* Zn2P2Se5 (R3m, rhombohedral): ML-r2SCAN+rVV10 mean κ_lat at 300 K with no phonon–isotope scattering (r2SCAN phonon BTE) 1.92 W/(m·K)
* C2H4N2O2 (P2_1/c, monoclinic), temperature: 300 K: ML-r2SCAN+rVV10 κ_L (isotopically pure) 2.85 W/(m·K)